These calculated values have been blurred a little, so none is exact.

As for a lithium interstitial defect complexed with substitutional calcium on the hafnium site (Li_i–Ca_Hf) in baddeleyite-type HfO2 (remark: some electrons of Li_i(-1) may be the host's own), the E_bind for Fermi level at the conduction band minimum (positive = bound) with approximate HSE06 comes out at 0.26 eV.
Approximate HSE06 | a lithium interstitial defect complexed with substitutional tin (Li_i–Sn_Si) in Si-I | E_bind for Sn_Si^{0} + Li_i^{+1} -> (Sn_Si–Li_i)^{+1} (positive = bound) | about 0.2 eV
For F on O's site next to Y on Sn's site in alpha-SnO (P4/nmm) (remark: F_O–Y_Sn(+2) has rearranged away from the named sites), we find the approximate HSE06 E_bind for Fermi level at the valence band maximum (positive = bound) to be about 0.17 eV.
Density functional theory with approximate r2SCAN puts the E_bind for Ga_Zr^{0} + Sr_Zr^{0} -> (Ga_Zr–Sr_Zr)^{0} (positive = bound) for substitutional strontium on the zirconium site complexed with substitutional gallium on the zirconium site (Sr_Zr–Ga_Zr) in monoclinic ZrO2 (P21/c, monoclinic) (remark: the host may rearrange around Ga_Zr–Sr_Zr(0); the host may rearrange around Sr_Zr(0)) at about 1.6 eV.
With exchange and correlation described by approximate PBE0, the E_bind for Ca_Y^{0} + Zr_Y^{+1} -> (Ca_Y–Zr_Y)^{+1} (positive = bound) for substitutional zirconium on the yttrium site complexed with substitutional calcium on the yttrium site (Zr_Y–Ca_Y) in cubic Y2O3 is about -0.2 eV.
Turning to C on As's site next to Zn on Ga's site in CuAu-I ordered InGaAs2 (P-4m2, an ordered alloy), the approximate HSE06 E_bind for Fermi level at the conduction band minimum (positive = bound) amounts to -0.3 eV.
In the case of a hydrogen interstitial defect complexed with a nitrogen-on-boron antisite defect (H_i–N_B) in h-BN (remark: the host may rearrange around N_B–H_i(-1)), the E_bind for N_B^{0} + H_i^{-1} -> (N_B–H_i)^{-1} (positive = bound) from approximate r2SCAN is about 1.2 eV.
Entry for W on Hf's site next to interstitial O in HfZrO4 (Pc, an ordered alloy): approximate HSE06 E_bind for W_Hf^{+2} + O_i^{0} -> (W_Hf–O_i)^{+2} (positive = bound) = -0.07 eV.
What does approximate HSE06 give for the E_bind for Fermi level in the middle of the gap (positive = bound) of a nickel interstitial defect complexed with substitutional bismuth (Ni_i–Bi_Si) in Si-I? about -0.28 eV.
For the E_bind for F_O^{+1} + Sr_Hf^{-2} -> (F_O–Sr_Hf)^{-1} (positive = bound) of substitutional strontium on the hafnium site complexed with substitutional fluorine on the oxygen site (Sr_Hf–F_O) in o-HfO2 (Pca21, orthorhombic), approximate PBE0 yields 0.80 eV.
The short answer is that the approximate r2SCAN E_bind for H_i^{-1} + H_i^{-1} -> (H_i–H_i)^{-2} (positive = bound) for interstitial H next to interstitial H in HfO2 (Pca21) is 0.5 eV.
Method: approximate HSE06; property: E_bind for Fermi level in the middle of the gap (positive = bound); structure: substitutional silicon on the boron site complexed with substitutional carbon on the nitrogen site (Si_B–C_N) in h-BN; value: about 0.82 eV.
Method: approximate r2SCAN; property: E_bind for Ag_Zn^{+1} + Mg_Zn^{0} -> (Ag_Zn–Mg_Zn)^{+1} (positive = bound); structure: Ag on Zn's site next to Mg on Zn's site in wurtzite ZnO (P63mc); value: about -0.26 eV.
The E_bind for Se_S^{0} + V_Mo^{-3} -> (Se_S–V_Mo)^{-3} (positive = bound) that approximate r2SCAN assigns to a molybdenum vacancy complexed with substitutional selenium on the sulfur site (V_Mo–Se_S) in 2H-MoS2 (P63/mmc, hexagonal) (remark: Se_S–v_Mo(-3) may not be converged; v_Mo(-3) may not be converged) is about -0.01 eV.
The E_bind for Zr_Hf^{0} + O_i^{-2} -> (Zr_Hf–O_i)^{-2} (positive = bound) that approximate PBE0 assigns to a native oxygen interstitial complexed with substitutional zirconium on the hafnium site (O_i–Zr_Hf) in baddeleyite-type HfO2 is about -0.17 eV.
We report the approximate HSE06 E_bind for Cl_S^{0} + O_S^{0} -> (Cl_S–O_S)^{0} (positive = bound) for substitutional oxygen on the sulfur site complexed with substitutional chlorine on the sulfur site (O_S–Cl_S) in tungstenite (WS2) (P63/mmc, hexagonal) as about -0.19 eV.
As for substitutional nitrogen on the oxygen site complexed with substitutional hafnium on the lanthanum site (N_O–Hf_La) in A-type La2O3, the E_bind for Hf_La^{-1} + N_O^{-1} -> (Hf_La–N_O)^{-2} (positive = bound) with approximate PBE0 comes out at about 0.2 eV.
